Estimates, from a fitted model

# ML-estimated lattice thermal conductivity [W/(m K)]; ML-estimated formation enthalpy [eV per atom]; ML-estimated mean atomic volume [Å³]
CuAs2Ni (P4/nmm, #129): 3.54 -0.21 15.0
Al3Ru (P42/mnm, #136): 4.82 -0.52 16.0
Cs2Eu3Zn8Sb8: 1.07 -0.57 29
NiPdSb6: 2.07 -0.23 24
Ba8Sn7: 0.89 -0.73 39
La3SbSe6: 0.82 -1.75 27
TaMnSn: 4.93 -0.09 17.8
HfSr2Sb2: 1.63 -0.96 31
Ca5Li2As6: 1.91 -1.05 23
TmTeS: 3.28 -1.66 26
Hf0.85Ta0.15CrO: 12.1 -1.75 12.7
LaTa4Sb12: 1.92 -0.36 24
TaMn2Te2: 2.80 -0.35 22
BaGeEr3: 1.64 -0.49 31
DyCoB5: 23.7 -0.57 9.5
GaP3Zn3: 5.6 -0.39 18.8
AuPt: 4.79 0.03 15.8
Li2HfTe3 (C2/m, #12): 0.95 -1.06 25
Cd4Cu6.58Ag0.42As: 1.01 -0.04 15.4
Ba3InSb3: 0.74 -1.02 38
GeBi3InTe7 (P-3m1, #164): 0.465 -0.25 32
Ba2GeBi4S10 (P42/mbc, #135): 0.55 -0.87 26
Sr3InBi3: 0.77 -0.82 36
Ca3GaSb3: 1.29 -0.92 29